# Surrogate-model predictions for possibly hypothetical materials (not first-principles results)

ML-r2SCAN+rVV10 predicts that a Sc2C(01-11)/MgSiAs2(100) stack (remark: this method failed a lab check) has an ideal work of separation of 2.12 J/m2.
ML-r2SCAN+rVV10 predicts that P63/mmc Mo2GaC(0001) on Pm-3m LaAlO3(110), fit 2 (remark: this method failed a lab check) has an ideal work of separation of 2.05 J/m2.
ML-r2SCAN+rVV10 predicts that a CoAl(110)/PdP2O6(210) stack (remark: this method failed a lab check) has an ideal work of separation of 1.72 J/m2.
ML-r2SCAN+rVV10 predicts that a CaTi2O4(001)/rhombohedral InSe(0001) stack (remark: this method failed a lab check) has an ideal work of separation of 0.88 J/m2.
ML-r2SCAN+rVV10 predicts that an Au(111)/MgTe2O5(001) stack (remark: this method failed a lab check) has an ideal work of separation of 0.48 J/m2.
ML-r2SCAN+rVV10 predicts that a ScAl3(100)/Rh2P(110) stack (remark: this method failed a lab check) has an ideal work of separation of 3.50 J/m2.
ML-r2SCAN+rVV10 predicts that P63/mcm Ta5N6(0001) on Pnma BaSi2O5(100) (remark: this method failed a lab check) has an ideal work of separation of 1.13 J/m2.
ML-r2SCAN+rVV10 gives P63/mmc Cd(10-10) on R3m MoS2(0001) (remark: this method failed a lab check) an ideal work of separation of 0.46 J/m2.